Learned estimates of DFT results for possibly hypothetical materials.

With ML-r2SCAN and r2SCAN+rVV10, we obtain for orthorhombic Rb₂AgNbS₄ (#70) a clamped-ion dielectric permittivity ε(∞) of 4.01.
Calculations on the (331) facet of cubic Ba₂CoNpO₆ (#225) with ML-r2SCAN+U yield a surface energy σ of 0.98 J/m².
With ML-r²SCAN, we obtain for the (010) facet of orthorhombic La₃AgAu (#63) a workfunction of 2.80 eV.
With ML-r2SCAN with HSE06 band edges, we obtain for a Gd-on-Bi antisite (GdBi) in monoclinic Gd₇BiNb₈O₃₂ (#5) (at the chemical potential limit most favorable to the defect) (remark: further charges may be stable) a formation energy ΔEf with the Fermi level at the center of the bandgap of -0.31 eV.
Calculations on monoclinic RbGaH₂AsO₄F₃ (#15) with ML-r²SCAN yield a clamped-ion dielectric permittivity ε(∞) of 2.28.
Calculations on the (132) facet of orthorhombic Hf₃Te₃SiSn₂ (#44) with ML-r²SCAN yield a surface energy σ of 0.55 J/m².
With ML-HSE, we obtain for monoclinic TaNb₂O₆ (#14) (remark: without LO-TO splitting) a highest optical phonon frequency at Γ of 811 cm^-1.
Calculations on orthorhombic CsK(OH)₂ (#60) with ML-r²SCAN yield an electron effective mass m* of 0.43 m_0.
Calculations on Bi3Zr on amorphous SiO2 with ML-r²SCAN (remark: a learned potential made the glass; this method failed a lab check) yield an EWF of 4.10 eV.
With ML-r²SCAN, we obtain for tetragonal YScAl (#139) an electrical resistivity at 300 K of 76 μΩ cm.
With ML-HSE, we obtain for N substituting for O (NO) in monoclinic YDS (#12) (remark: further charges may be stable) an ε(+/0) − Ev of 1.45 eV.
Calculations on monoclinic Ra₃Bi₂Se₆ (#12) with ML-r2SCAN+rVV10 yield an effective mass (holes) of 1.18 m_0.